Estimates, from a fitted model

A: BaAg₂Sn₀.₉Si₀.₁Se₄ has an ML-estimated band gap E_g of 1.68 electron volts.
A: AgAuSe₄ has an ML-estimated band gap E_g of 0.44 electron volts.
A: Ag₃SBr₀.₆I₀.₄ has an ML-estimated band gap E_g of 1.04 electron volts.
A: K₂ErInSe₄ has an ML-estimated high-frequency dielectric constant of 5.2.